Surrogate-model predictions for real and hypothetical materials (not calculations).

Task: estimate the ML-r2SCAN+rVV10 result for MnCrSe4 (C2/m).
Answer: normalized volume derivative of the magnetic moment, (V/M)(dM/dV) 0.43

Task: estimate the ML-r2SCAN result for Cr5MnZr4 (P4/mmm).
Answer: normalized volume derivative of the magnetic moment, (V/M)(dM/dV) 1.14

Q: What does ML-r2SCAN+rVV10 give for Li8H10Cu2F4Sr4O2 (P21/c)?
A: The normalized volume derivative of the magnetic moment, (V/M)(dM/dV) is 0.08.

Q: What does ML-r2SCAN give for Cu2Ni3 (Fdd2)?
A: The normalized volume derivative of the magnetic moment, (V/M)(dM/dV) is 1.20.

Q: What does ML-r2SCAN give for ScPd6Cu (P-4n2)?
A: The normalized volume derivative of the magnetic moment, (V/M)(dM/dV) is 4.13.

Task: estimate the ML-r2SCAN+rVV10 result for C8H10Cu2F4Gd4O2 (P21/c).
Answer: normalized volume derivative of the magnetic moment, (V/M)(dM/dV) 0.02

Q: What does ML-r2SCAN+U give for Fe2Zn4MgO8 (R3m)?
A: The normalized volume derivative of the magnetic moment, (V/M)(dM/dV) is 0.13.

Q: What does ML-r2SCAN give for Mn4PbS8 (R-3m)?
A: The normalized volume derivative of the magnetic moment, (V/M)(dM/dV) is 0.38.

Task: estimate the ML-r2SCAN result for ZnMn3N (R-3m).
Answer: normalized volume derivative of the magnetic moment, (V/M)(dM/dV) 0.75

Task: estimate the ML-r2SCAN+U result for Tc2Co2CaO8 (Imm2).
Answer: normalized volume derivative of the magnetic moment, (V/M)(dM/dV) 0.24

Task: estimate the ML-r2SCAN result for Cs5Cu3Cl12 (P-62m).
Answer: normalized volume derivative of the magnetic moment, (V/M)(dM/dV) 0.11

Q: What does ML-r2SCAN give for Zr3Ir (Cmmm)?
A: The normalized volume derivative of the magnetic moment, (V/M)(dM/dV) is 4.06.

Q: What does ML-r2SCAN+U give for Co3Fe4As6O24 (P-1)?
A: The normalized volume derivative of the magnetic moment, (V/M)(dM/dV) is 0.05.

Task: estimate the ML-r2SCAN+U result for SnCrAsO6 (P42nm).
Answer: normalized volume derivative of the magnetic moment, (V/M)(dM/dV) 0.15

Q: What does ML-r2SCAN give for Mn2PtCo (F-43m)?
A: The normalized volume derivative of the magnetic moment, (V/M)(dM/dV) is 0.57.

Task: estimate the ML-r2SCAN+U result for Rb7SmFe6O34V8 (P-1) (remark: 4f moments left out).
Answer: normalized volume derivative of the magnetic moment, (V/M)(dM/dV) 0.00

Q: What does ML-r2SCAN give for Fe3MnS8 (P63mc)?
A: The normalized volume derivative of the magnetic moment, (V/M)(dM/dV) is 1.48.

Q: What does ML-r2SCAN give for Ru3Pb3O11 (Fm-3m)?
A: The normalized volume derivative of the magnetic moment, (V/M)(dM/dV) is 1.00.

Task: estimate the ML-r2SCAN+rVV10 result for In2MnAg2Se6 (C2/c).
Answer: normalized volume derivative of the magnetic moment, (V/M)(dM/dV) 0.41

Task: estimate the ML-r2SCAN result for Mo3Sc2B6 (C2/c).
Answer: normalized volume derivative of the magnetic moment, (V/M)(dM/dV) 3.45

Q: What does ML-r2SCAN give for Ru4Ca3O12 (I4/mmm)?
A: The normalized volume derivative of the magnetic moment, (V/M)(dM/dV) is 0.29.

Q: What does ML-r2SCAN give for Al2Ir4CrMg (P4/mmm)?
A: The normalized volume derivative of the magnetic moment, (V/M)(dM/dV) is 0.95.

Task: estimate the ML-r2SCAN result for Y18Mn3As4Rh17 (I-4).
Answer: normalized volume derivative of the magnetic moment, (V/M)(dM/dV) 0.37

Q: What does ML-r2SCAN give for RhNiFe8Ga4 (P2/m)?
A: The normalized volume derivative of the magnetic moment, (V/M)(dM/dV) is 0.67.

Q: What does ML-r2SCAN give for CuIr4Rh5 (P4/mmm)?
A: The normalized volume derivative of the magnetic moment, (V/M)(dM/dV) is 8.55.

Task: estimate the ML-r2SCAN+U result for BaRe3B4O12 (C2).
Answer: normalized volume derivative of the magnetic moment, (V/M)(dM/dV) 0.44

Task: estimate the ML-r2SCAN+U result for Ni4KO8 (R-3m).
Answer: normalized volume derivative of the magnetic moment, (V/M)(dM/dV) 0.05

Task: estimate the ML-r2SCAN result for Rh2Ni14Mn4Y7La9 (R-3m).
Answer: normalized volume derivative of the magnetic moment, (V/M)(dM/dV) 0.59

Q: What does ML-r2SCAN give for NiSnPt4 (P4/mmm)?
A: The normalized volume derivative of the magnetic moment, (V/M)(dM/dV) is 1.25.

Q: What does ML-r2SCAN give for NbOsO4 (P-421m)?
A: The normalized volume derivative of the magnetic moment, (V/M)(dM/dV) is 1.68.

Q: What does ML-r2SCAN give for CuY4Sr5 (P4/mmm)?
A: The normalized volume derivative of the magnetic moment, (V/M)(dM/dV) is 0.32.

Task: estimate the ML-r2SCAN result for NiSn2TeO6 (I4/mmm).
Answer: normalized volume derivative of the magnetic moment, (V/M)(dM/dV) 0.11